R-3 BaSnF6(01-12) on Pca21 ZrO2(100) was studied in ML-r2SCAN+rVV10 with HSE06 band edges, where its hole barrier from the film into the substrate equals -2.82 eV.
The (001) surface plane of monoclinic N6TbTi4 (No. 11) was studied in an ML model of the study of adsorption in HSE06+D4 (starting from r2SCAN's structures), where its H adsorption energy (HSE06+D4) equals -0.91 eV.
Within ML-r²SCAN, a neutral N-site vacancy in trigonal BN2Ta4Ti2 (No. 162) (N-rich conditions) is found to have a formation energy of 4.11 eV.
Mn4Nb2O9 (P-3c1) was studied in ML-r²SCAN, where its optical dielectric constant calculated with r2SCAN equals 5.15.
TiCo4Cu2Pt3O14 (R3) was studied in ML-r2SCAN+U+rVV10, where its predicted band gap equals 0.42 eV.
BaSrTb4O8 (Pmc21) was studied in ML-PBE0, where its low-frequency dielectric constant equals 20.6.
Within ML-HSE, tetragonal GeLi2O5Si (No. 129) is found to have a clamped-ion dielectric permittivity ε(∞) of 2.75.
Rh4PdPtSi2 (P-6m2) was studied in ML-r²SCAN, where its modulus of rigidity equals 72 GPa.
Within ML-r²SCAN, CaPd3As (Imma) is found to have a predicted band gap of 0.00 eV.
Within an ML model of the study of a defect (r2SCAN+rVV10, against HSE06's band edges), interstitial Zn in tetragonal As2BeGe (No. 122) (remark: further charges may be stable) is found to have a defect formation energy at mid-gap under the most favorable growth conditions of 3.11 eV.
Within an ML model of a dielectric-dependent hybrid+SOC, the interface of CaSnO3 with NaSbO3 on SrTiO3(001) (remark: this method failed a lab check) is found to have an electron barrier from the first layer into the second layer of -1.99 eV.
The P–Cs exchange defect in monoclinic CsO16P5V2 (No. 7) (charge: 0) was studied in ML-r2SCAN+U, where its formation energy of a close antisite pair equals 6.88 eV.
iron in aluminum at 700 K was studied in ML-r²SCAN, where its Gibbs free energy of grain boundary segregation equals -0.35 eV.
A neutral Pd-site vacancy in monoclinic Pd2Yb5 (No. 15) (Pd-rich conditions) was studied in ML-DFT-LDA, where its formation energy equals 2.14 eV.
Within ML-r²SCAN, a-La0.45Si0.36Hf0.19O1.775 (remark: a learned potential made the glass) is found to have an ε(0) of 15.6.
Within ML-r2SCAN+rVV10, monolayer ZrS3 on Tl(10-10) is found to have a work of separation without relaxation of 0.43 J m⁻².
tetragonal ErGa2Pt5 (No. 139) was studied in ML-r²SCAN (remark: 4f levels left out), where its predicted band gap equals 0.00 eV.
tetragonal Al6CrV (No. 139) was studied in ML-r²SCAN, where its Drude plasma energy ħΩ_p equals 3.26 eV.
cubic C3N2S3Y8 (No. 216) was studied in ML-r²SCAN, where its electrical resistivity at 300 K equals 92 μΩ cm.
Within ML-r2SCAN with HSE06 band edges, S at the O position in rhombohedral LuO14Ti4Y3 (No. 166) (under the most favorable growth conditions for the defect) (remark: further charges may be stable) is found to have a midgap formation energy of 1.88 eV.
Within ML-r2SCAN+U, tetragonal Ni2O5W (No. 141) is found to have a modulus of rigidity of 49 GPa.
BaSi on InAlP2(001) was studied in ML-r²SCAN, where its interface energy equals -0.56 J m⁻².
Bi(0001) on YF3(111) (β-YF3 structure) was studied in ML-r2SCAN+rVV10 (remark: this method failed a lab check), where its W_sep equals 0.26 J m⁻².
The (001) surface plane of tetragonal Ba2CdO2SrTe2 (No. 129) was studied in ML-r²SCAN, where its ionization potential equals 4.23 eV.